Ni8Rh2Zn (C2/m) by ML-r2SCAN -> compression modulus 212 GPa
Ta3V3B14Mo3Ir5W5 (P3m1) by ML-r2SCAN -> compression modulus 319 GPa
B12H16Cl4N2S6Pd (P-1) by ML-r2SCAN+rVV10 -> compression modulus 12.6 GPa
Pr5Rh15C2N3 (P-43m) by ML-r2SCAN -> compression modulus 193 GPa
BaHfTe2 (Pm) by ML-r2SCAN+rVV10 -> compression modulus 50.2 GPa
Y6Nb4VFeO23 (P2/m) by ML-r2SCAN -> compression modulus 173 GPa
In2NiSi (P21/m) by ML-r2SCAN -> compression modulus 76 GPa
NiFe2SnC (C2/m) by ML-r2SCAN -> compression modulus 151 GPa
Hg6GeS8 (P-42m) by ML-r2SCAN+rVV10 -> compression modulus 48.8 GPa
TiPd4Co2Al2Si3 (P6/mmm) by ML-r2SCAN -> compression modulus 174 GPa
La3AgAl3 (C2/m) by ML-r2SCAN -> compression modulus 51.1 GPa
Hf6AlN4 (I4/mmm) by ML-r2SCAN -> compression modulus 208 GPa
Hf2Ti4In2C (I4/mmm) by ML-r2SCAN -> compression modulus 121 GPa
Ni4AlAs3 (P-6m2) by ML-r2SCAN -> compression modulus 151 GPa
K6Li4Ba5Mg5H30 (P1) by ML-r2SCAN -> compression modulus 29.2 GPa
TiScC (F-43m) by ML-r2SCAN -> compression modulus 127 GPa